- Ta₇Te₄Pd₃RuW₆ (P4₂/mmc): ML-DFT (r2SCAN) ω_p 2.67 eV
- La₅Mg₄Ge (P4/mmm): ML-DFT (r2SCAN) ω_p 2.53 eV
- HfCu₁₅ (P6̄m2): ML-DFT (r2SCAN) ω_p 4.76 eV
- Zn₂Pd₃Al₅ (Cmc2₁): ML-DFT (r2SCAN) ω_p 4.61 eV
- LaPt₂Bi (Pmmn): ML-DFT (r2SCAN) ω_p 3.52 eV
- Gd2Ta7B3 (P6/mmm): ML-DFT (r2SCAN) ω_p 3.41 eV
- Ta₂P₃ (C2/m): ML-DFT (r2SCAN) ω_p 3.28 eV
- Ni2PdGe (Fmmm): ML-DFT (r2SCAN) ω_p 2.15 eV